Estimated by a model fitted to DFT

| Formula | Theory | Remark | Work of interfacial separation [J/m2] |
|---|---|---|---|
| I4/m Ti₄O₅(100)/Fm3̄m TiC(100) | ML-estimated r2SCAN+rVV10 | - | 2.91 |
| C2/m NbAs₂(101̄)/I4/m Ti₅Se₄(110) | ML-estimated r2SCAN+rVV10 | - | 1.02 |
| P6₃/mcm Hf₅Si₃(0001)/C2/m Ni₃Sn₄(201̄) | ML-estimated r2SCAN+rVV10 | - | 3.42 |
| Pm3̄n Mo₃Si(111)/Fm3̄m CaF₂(111) | ML-estimated r2SCAN+rVV10 | this method failed a lab check: work of separation | 1.28 |